| crystal | space group | system | theory | remark | result |
|---|---|---|---|---|---|
| K(110) on AlF3(01−12) (rhombohedral trifluoride structure) | - | - | ML-r²SCAN+rVV10 | this method failed a lab check | work of separation 0.70 J/m² |
| (011)-oriented orthorhombic Pt2Sb surface | Pnma, No. 62 | - | ML-r2SCAN | - | surface energy 0.68 J/m² |
| rhombohedral Li4Tm8N6O3 | R3, No. 146 | - | ML-r2SCAN | without LO-TO splitting | highest zone-center phonon frequency 633 cm⁻¹ |
| CuSn on amorphous ZrO2 | - | - | ML-r2SCAN | a learned potential made the glass; this method failed a lab check | effective work function 4.31 eV |
| monoclinic Ti2RuO7 | Cm, No. 8 | - | ML-r²SCAN+rVV10, from the Fermi surface | - | mean plasma frequency 0.62 eV |
| amorphous Hf46Ti38Y16 oxide | - | - | ML-r²SCAN+rVV10 | a learned potential made the glass | formation energy -3.61 eV/atom |
| rhombohedral Sc5Se6S2 | R-3m, No. 166 | - | ML-r²SCAN+rVV10 | - | predicted band gap 0.00 eV |
| Ga6IrRu | P63/mmc | - | ML-r2SCAN | - | bulk modulus 126 GPa |
| Fm-3m YB12(110) on Pnma LaCrO3(001) | - | - | ML-r²SCAN+rVV10 with HSE06 band edges | this method failed a lab check | electron barrier 1.68 eV |
| triclinic TlGaWO6 | P-1, No. 2 | - | ML-r2SCAN | - | predicted band gap 2.10 eV |
| orthorhombic Ag2CaSiS4 | Pmn2_1, No. 31 | substitutional Te impurity at the S site, at the allowed chemical potentials that minimize its formation energy | ML-r²SCAN with HSE06 band edges | further charges may be stable | formation energy with Fermi level in mid gap 0.42 eV |
| BaCa7Mn4Ge8O4S24 | Cm | - | ML-HSE06 | - | predicted band gap 3.43 eV |
| In0.5625Al0.1875Ga0.25As0.4375P0.5625/AlSb0.5625As0.4375 interface on InP(001) | - | - | ML-HSE06+SOC | this method failed a lab check | hole barrier from the first layer into the second -0.32 eV |
| rhombohedral Ba3Cr2O6 | R-3c, No. 167 | - | ML-r²SCAN+U | - | hole mass 9.6 m_e |
| GaAs | P63mc | (11-20) surface, from the bulk band edges | ML-r²SCAN+rVV10 | - | ionization potential 5.03 eV |
| (001)-oriented orthorhombic Re3MgAs surface | Imma, No. 74 | - | ML-r2SCAN | - | surface energy 1.12 J/m² |
| Cmce Ba5Sb4(001)/C2/c Y2SiO5(11-1) junction | - | - | ML-r²SCAN+rVV10 | this method failed a lab check | work of separation 1.03 J/m² |
| crystalline NbAuN2/a-ZrO2 gate stack | - | - | ML-r2SCAN | a learned potential made the glass | unrelaxed work of separation 1.87 J/m² |
| crystalline Al3YN4/a-HfSiO4 gate stack | - | - | ML-r2SCAN | a learned potential made the glass; this method failed a lab check | effective work function 3.96 eV |
| BeAsSb | R3m | - | ML-HSE06 | - | predicted band gap 0.08 eV |
| triclinic Bi15LuZr8O40 | P1, No. 1 | - | ML-r²SCAN, without spin-orbit coupling, over all directions | - | mean electron effective mass 0.58 electron masses |
| cubic LaRh | Pm-3m, No. 221 | neutral Rh vacancy, Rh-rich | ML-r2SCAN | - | formation energy 0.87 eV |
| (100)-oriented monoclinic CuSiAgS3 surface | P2_1, No. 4 | - | ML-r2SCAN | - | surface energy 0.23 J/m² |
| Ca3Sr2Fe(CO3)6 | P-1 | - | ML-r²SCAN+U and HSE06 | - | static dielectric constant 7.9 |